Estimates from a network trained on simulations for possibly hypothetical materials.

formula; symmetry; method; remark; top optical phonon [cm⁻¹]
KCuUS3; Cmcm, #63; ML-DFT-r2SCAN; without LO-TO splitting; 314
RuBi4I2; I4/m; ML-r2SCAN+rVV10; without LO-TO splitting; 241
CdAlAsTe; R3m; ML-r2SCAN+rVV10; without LO-TO splitting; 340
Cs5Na2CdSbP2; Ima2; ML-r2SCAN+rVV10; without LO-TO splitting; 276
Ca2PbSn(SO4)6; R3, #146; ML-DFT-r2SCAN; without LO-TO splitting; 1320
Y2BiInO7; P-1; ML-DFT-r2SCAN; without LO-TO splitting; 669
PdP3O9; Cc, #9; ML-r2SCAN+U; without LO-TO splitting; 1297
Na4Si2S5; P-1, #2; ML-r2SCAN+rVV10; without LO-TO splitting; 611
SnTi3(SiO4)6; R3; ML-PBEsol+U; without LO-TO splitting; 1233
Ca2SrHf2O7; I4/mmm, #139; ML-DFT-r2SCAN; without LO-TO splitting; 755
Na4HfS4; I-42m, #121; ML-DFT-r2SCAN; without LO-TO splitting; 375
BaSnGe3O9; C2/c; ML-DFT-r2SCAN; without LO-TO splitting; 906
GaCuPt2Rh; P3m1, #156; ML-DFT-r2SCAN; without LO-TO splitting; 240
Zr3SnO8; C2/c, #15; ML-DFT-r2SCAN; without LO-TO splitting; 749
Zr2RhIn8; P4/mmm, #123; ML-DFT-r2SCAN; without LO-TO splitting; 203
MgZn3O4; Cm, #8; ML-DFT-r2SCAN; without LO-TO splitting; 563